Estimates, from a fitted model

# ML-estimated in-plane lattice constant [Å]
Rb3Zr2Cl9 (rubidium zirconium chloride) (P6_3/mmc), 7.59
NiInP (R3m), 5.000
Dy2CdZn16 intermetallic (R3m), 9.21
RbSbH6 (R-3), 9.04
Pd3In intermetallic (Pm-3m), 3.939
NbAl1.77Cu0.23 intermetallic (P6_3/mmc), 5.411
Ba2NaITe0.18O5.82 (Fm-3m), 8.95
MgLaPd (P-62m), 7.66
SrErFeCuO5 (P4mm), 3.835
NdO3 (neodymium oxide) (P6_3/mmc), 5.142
La3O (lanthanum oxide) (P6_3/mmc), 4.856
CaTi0.33Mn0.67S3 (R-3m), 8.63
TbIr2Si1.94Ge0.06 (I4/mmm), 4.049
Na2MgB4H20C4 (I4_1/a), 8.07
CeNiSb (cerium nickel antimonide) (P-6m2), 4.392
InFeCdO4 (indium iron cadmium oxide) (R-3m), 5.232
CaSn2 (Fd-3m), 5.433
InN0.99O0.01 (P63mc), 3.589
Gd2Ni14B (gadolinium nickel boride) (P4_2/mnm), 6.033
AgH6Cl6 (Pa-3), 8.73
EuFe2N0.2As1.8 (I4/mmm), 3.918
GdMg2Cr9 intermetallic (P6_3/mmc), 6.76
CsAgS (cesium silver sulfide) (P6_3/mmc), 5.158
Tl3Cr2Br9 (thallium chromium bromide) (P6_3/mmc), 7.14